Estimates for ideal, clean interfaces

Within ML-predicted r²SCAN+rVV10, YCuS₂ (100) [Pnma] grown on SnTe (100) [Fm3̄m] is found to have a work of separation of 0.43 J m-2. P4/mmm FePt(001) on P42/nmc ZrO2(001) was studied in ML-predicted r²SCAN+rVV10 (remark: this method failed a lab check: work of separation), where its work of separation equals 1.97 J m-2. Pmn21 WTe2(001) on Pm-3m HfRu(110) was studied in ML-predicted r²SCAN+rVV10, where its work of separation equals 1.62 J m-2. Within ML-predicted r²SCAN+rVV10, SrMoO₄ (001) [I4₁/a] grown on KH (100) [Fm3̄m] is found to have a work of separation of 0.52 J m-2. Within ML-predicted r²SCAN+rVV10, In₄Se₃ (010) [Pnnm] grown on SnF₄ (001) [I4/mmm] is found to have a work of separation of 0.25 J m-2. Within ML-predicted r²SCAN+rVV10, Mo₂GaC (0001) [P6₃/mmc] grown on Si (110) [Fd3̄m] (remark: this method failed a lab check: work of separation) is found to have a work of separation of 4.25 J m-2. Within ML-predicted r²SCAN+rVV10, Fd-3m ScNi2(110) on I-42d CuInS2(101) (remark: this method failed a lab check: work of separation) is found to have a work of separation of 2.69 J m-2. Within ML-predicted r²SCAN+rVV10, Y (0001) on B-terminated MgB₂ (101̄4) (aluminium diboride type) (remark: this method has passed no lab check, and failed one on pairs that react) is found to have a work of separation of 2.87 J m-2. Pm-3m Ti3InN(100) on Ima2 Sr2In2O5(100) was studied in ML-predicted r²SCAN+rVV10 (remark: this method failed a lab check: work of separation), where its work of separation equals 4.87 J m-2. Within ML-predicted r²SCAN+rVV10, ZnO (101̄0) [P6₃mc] grown on Mg₂Si (111) [Fm3̄m] is found to have a work of separation of 1.66 J m-2. Within ML-predicted r²SCAN+rVV10, WC (101̄1) [P6̄m2] grown on LaAlO₃ (100) [Pm3̄m] (remark: this method failed a lab check: work of separation) is found to have a work of separation of 2.39 J m-2. Within ML-predicted r²SCAN+rVV10, Cd(0001) on BaF2(110) (fluorite structure) (remark: this method failed a lab check: a work of adhesion's change between two substrates) is found to have a work of separation of 0.38 J m-2.